Values estimated by a neural network

formula; functional; remark; n-type Schottky barrier [eV]
film of Pt3Sn on ZnSe(001); ML-r2SCAN with HSE06 band edges; this method failed a lab check; 1.16
film of MoNi4 on N-terminated diamond(001); ML-r2SCAN with HSE06 band edges; this method failed a lab check; 3.30
film of ScNi2Ga on Si(111), with H segregation; ML-r2SCAN with HSE06 band edges; this method failed a lab check; 0.29
Hf2Si on GaN(000-1); ML-r2SCAN with HSE06 band edges; this method failed a lab check; 0.79
film of YZn12 on 3C-SiC(001); ML-r2SCAN with HSE06 band edges; this method failed a lab check; 0.48
film of Mo3Ga on InGaP2(110); ML-r2SCAN with HSE06 band edges; this method failed a lab check; 0.76
film of Pd3Pb on InGaP2(110); ML-r2SCAN with HSE06 band edges; this method failed a lab check; 0.92
Zr2Rh on 3C-SiC(001); ML-r2SCAN with HSE06 band edges; this method failed a lab check; 0.42
HfIr3 on InAlP2(001); ML-r2SCAN with HSE06 band edges; this method failed a lab check; 0.99
LaRh3 on In2AsP(110); ML-r2SCAN with HSE06 band edges; this method failed a lab check; -0.10
film of Nb3Sn on β-Ga2O3(100); ML-r2SCAN with HSE06 band edges; this method failed a lab check; 0.41
film of Zr3Au on Ge(001); ML-r2SCAN with HSE06 band edges; this method failed a lab check; 0.39
film of Sc5Si3 on ZnTe(001); ML-r2SCAN with HSE06 band edges; this method failed a lab check; 0.97
film of MoN on SiGe(110); ML-r2SCAN with HSE06 band edges; this method failed a lab check; 0.67
film of ScB2 on ZnO(000-1); ML-r2SCAN with HSE06 band edges; this method failed a lab check; -0.11
film of Zr3In on c-BN(001); ML-r2SCAN with HSE06 band edges; this method failed a lab check; 3.08
film of V2C on β-Ga2O3(100); ML-r2SCAN with HSE06 band edges; this method failed a lab check; 0.21
film of RuO2 on InGaP2(110); ML-r2SCAN with HSE06 band edges; this method failed a lab check; 0.88
film of Nb2Se3 on Si(110), with Er segregation; ML-r2SCAN with HSE06 band edges; "this method failed a lab check; 4f levels left out"; 0.28
film of Sc3CoC4 on 3C-SiC(001); ML-r2SCAN with HSE06 band edges; this method failed a lab check; 0.27
film of Zr on 3C-SiC(110); ML-r2SCAN with HSE06 band edges; this method failed a lab check; 0.48
film of Y3Si5 on AlN(10-10); ML-r2SCAN with HSE06 band edges; this method failed a lab check; 2.32
film of MoRh3 on β-Ga2O3(001); ML-r2SCAN with HSE06 band edges; this method failed a lab check; 0.89
Ni2B on ZnTe(110); ML-r2SCAN with HSE06 band edges; this method failed a lab check; 1.02